# Values estimated by a neural network for real and hypothetical materials

When the point defect Hᵢ in YGa₃Se₆ (P2₁/m) is calculated with ML-r2SCAN with HSE06 band edges (remark: further charges may be stable), the donor ionization energy (+1/0) is 0.19 eV.
When the point defect Ga_Cd in HgCd₂S₃ (Cc) is calculated with ML-r2SCAN+rVV10 with HSE06 band edges (remark: further charges may be stable), the donor ionization energy (+1/0) is 0.01 eV.